About these data: all values are estimated by a machine-learned model of the named method and are neither calculated nor measured. Some random noise has been added.

For In at a site normally held by Si in the interfacial region of RhSi/Si(110) (remark: an idealized interface), surrogate r2SCAN gives the dopant segregation energy as -1.0 eV.
The surrogate HSE06 value of the interstitial binding energy (relative to the existing neutral cluster and a distant neutral interstitial, positive if bound) for O at an interstitial site added to a vacant site bordered by two Ga in substitutional positions in Ge (Fd-3m) is 2.8 eV.
The surrogate r2SCAN number for the segregation energy per atom (most stable interface position minus a position inside the semiconductor) of the HfN (rock salt)/Si(110) interface with substitutional C (remark: an idealized interface) is -0.3 eV.
For the Bi(0001)/rhombohedral oxyfluoride-type YOF(0001) stack with B at a dose of 1.1e15 cm^-2 between the layers (remark: not checked against measurements), the relaxed adhesion energy (work per area to split the interface, minimized over which surface keeps the impurity) at the surrogate r2SCAN level of theory is 0.1 J/m².
Modelling substitutional Co on the Hf site in the first coordination shell of P on the O sublattice in polar orthorhombic HfO2 with surrogate HSE06, one finds that the defect binding energy (pair and separate parts all uncharged, positive means bound) is 4.1 eV.
The surrogate HSE06 functional places the interstitial binding energy (relative to the existing neutral cluster and a distant neutral interstitial, positive if bound) for one S atom in an interstitial position bound to the dopant-decorated vacancy SbV in Si at 4.4 eV.
In the surrogate HSE06 description of an extra Li atom between lattice sites bound to a cluster of three B substituted next to a vacancy in silicon, the capture energy (drop in energy on adding one neutral interstitial to the neutral cluster) is 1.94 eV.
Density functional theory with surrogate HSE06 puts the pair binding energy for the N_O substitutional defect in the first coordination shell of the O vacancy in tetragonal SrTiO3 (remark: all defects neutral) at 2.5 eV.
In surrogate r2SCAN, the segregation energy (dopant energy at the best interface site minus that inside the semiconductor) associated with one F atom in an interstitial position where Os meets Si(001) (remark: an idealized interface) is -1.3 eV.
The surrogate HSE06 value of the pair binding energy (energy of the isolated neutral defects minus that of the neutral pair) for a defect pair in SiGe with one Na atom in an interstitial position next to Zn substituting for Ge is 1.9 eV.
Within the surrogate r2SCAN approximation, the solute segregation energy (energy with the dopant at its preferred interface site less that with it in the semiconductor) for the vanadium interstitial at the junction of ErSi and Ge(001) (remark: an idealized interface) takes the value -2.2 eV.
According to surrogate HSE06, the binding energy (cost of moving the two defects far apart, all species neutral) for a defect pair in SiGe, ordered as zinc blende (the real alloy is random) with a single Li interstitial next to the H interstitial equals about 1.07 eV.
Surrogate HSE06 puts the neutral-state binding energy for H on the Si sublattice immediately neighbouring Cu at an interstitial site in Si at about 2.98 eV.
The pair binding strength (energy by which the neutral pair lies below its separate neutral constituents) that surrogate HSE06 assigns to an interstitial Au atom adjacent to the C interstitial in BeO is about 1.5 eV.
For In(101) on Co2Si-type Ni2Si(210) with 4.8 Cl atoms per square nanometre trapped beneath the film (remark: this method has passed no lab check, and failed one on pairs that react), we find the surrogate r2SCAN+rVV10 relaxed work of separation to be about 1.4 J/m².
Result for the interface between Pt(001) and Pd-ended PdCoO2(0001) (delafossite structure) containing O at a dose of 1.1e15 cm^-2 (remark: not checked against measurements), surrogate r2SCAN level, film-substrate work of separation (including relaxation, with the impurity remaining on the surface where it is more stable): 2.3 J/m².
The surrogate r2SCAN result for the segregation energy (minimum dopant energy over interface sites minus its energy within the semiconductor) of a substitutional P atom at the interface between Pd and Si(111) (remark: an idealized interface) is -1.0 eV.
